Learned estimates of DFT results for possibly hypothetical materials:

formula & space group & case & theory & result \\
\hline
tetragonal NiPd4Zn5 & P4/mmm & (201) face & ML-RPBE & adsorption energy of S by RPBE -1.08 eV \\
tetragonal Pd5InGe & P4/mmm & (111) face & ML-DFT-r2SCAN & adsorption energy of H by r2SCAN -0.61 eV \\
W3Mn3B4 & Amm2 & (001) surface & ML-RPBE & adsorption energy of H by RPBE -0.55 eV \\
trigonal Sc3As2S & P-3m1 & (01-12) face & ML-DFT-r2SCAN & adsorption energy of F by r2SCAN -1.73 eV \\
orthorhombic BaMgSnTe4 & Fdd2 & (100) face & an ML model of the study of adsorption in HSE06+D4 (starting from r2SCAN's structures) & adsorption energy of H by HSE06+D4 0.78 eV \\
CaBiPb & Pnma & (101) surface & ML-RPBE & adsorption energy of H by RPBE 0.14 eV \\
cubic Pd16Se7 & I-43m & (110) face & an ML model of the study of adsorption in HSE06+D4 (starting from r2SCAN's structures) & adsorption energy of H by HSE06+D4 -0.56 eV \\
monoclinic Sr2Mg2CdHgP4 & Cm & (100) face & an ML model of the study of adsorption in HSE06+D4 (starting from r2SCAN's structures) & adsorption energy of S by HSE06+D4 -1.15 eV \\
tetragonal Ba2GeSe4 & I-42m & (100) face & an ML model of the study of adsorption in HSE06+D4 (starting from r2SCAN's structures) & adsorption energy of S by HSE06+D4 0.29 eV \\
ThCuGeH2 & P63/mmc & (10-10) surface & ML-RPBE & adsorption energy of N by RPBE -0.57 eV \\
monoclinic BiInHf2O8 & P2 & (101) face & an ML model of the study of adsorption in HSE06+D4 (starting from r2SCAN's structures) & adsorption energy of OH by HSE06+D4 0.87 eV \\
tetragonal Mg2AlAg2Au4 & I-4c2 & (001) face & ML-DFT-r2SCAN & adsorption energy of F by r2SCAN -1.11 eV \\
monoclinic K5GeSb3 & P21/c & (10-1) face & ML-RPBE & adsorption energy of O by RPBE 0.15 eV \\
monoclinic Fe3GaB & C2/m & (40-3) face & ML-BEEF-vdW, on RPBE's structures & adsorption energy of H by BEEF-vdW -0.51 eV \\
monoclinic Y2Hf2N3 & C2/m & (31-2) face & an ML model of the study of adsorption in HSE06 (starting from r2SCAN+rVV10's structures) & adsorption energy of O by HSE06 -3.23 eV \\
monoclinic NbVSb4 & Cm & (111) face & ML-RPBE & adsorption energy of H by RPBE -0.13 eV \\